Estimates for ideal, clean interfaces

At the estimated r2SCAN+rVV10 level, tetragonal CuAl₂(110) on a cubic ScPd₃(111) substrate shows a separation work of 3.53 J/m². According to estimated r2SCAN+rVV10, P213 PdGa(100) on Fd-3m YNi2(100) has a separation work of 3.26 J/m².